Estimates, from a fitted model

Columns: ML-estimated static dielectric constant; ML-estimated average atomic volume [Å³/atom]; ML-estimated bulk modulus B [GPa]; ML-estimated total thermal conductivity [W m⁻¹ K⁻¹]; ML-estimated Young's modulus [gigapascals]
CaW0.97Mo0.03O4 = 10.6 12.95 83 3.25 93
Sr2CuMoCl2O5 = 8.6 17.08 57 1.65 67
Ba3Ni2O6 = 15.0 14.99 109 1.62 123
Tl2Ge4O9 = 12.1 13.90 84 2.71 112
SrSn(SiO3)3 = 7.3 13.19 121 2.71 147
Li2.25Nd2Ag0.75B3O9 (P21/c) = 12.4 11.28 103 1.63 105
CdH10C6S2N4O4 = 4.95 11.21 13.1 1.45 18.9
cadmium monochloride (CdCl) = 12.8 25.8 23.1 1.27 25.6